Approximate values: calculated results with some random noise added.

Estimated change in the band discontinuities ΔEv and ΔEc (In₀.₅Al₀.₅As minus In₀.₅Ga₀.₅As) for Fe in place of Al, Ga or In at the interface of In0.5Al0.5As on In0.5Ga0.5As(001) (1.44×10¹⁴ per cm²) (approximate HSE06): about 0.00 eV.
The association energy ((Zn_Ga-Hᵢ)²⁻ formed from Zn_Ga⁻ + Hᵢ⁻, positive = bound) for the Zn_Ga-Hᵢ associate in 3C-GaP, according to approximate r2SCAN, is about -0.75 eV.
We consider the Ca_Ga-Cd_Ga associate in wurtzite GaN, for which the approximate HSE06 Ec − ε(2−/−) is 2.0 eV.
For tetragonal Sr₃Ti₂O₇(001) covered by C15 NdMg₂(100) (remark: this method failed a lab check: work of separation), approximate r2SCAN+rVV10 gives the separation work as about 0.4 J/m^2.
Going by approximate LDA (VASP, on a learned potential's structure, mesh ang: 32), the GB segregation energy E_seg per defect for Mo Σ3(112) with substitutional S at both the expanded and compressed GB sites should be about -1.04 eV.
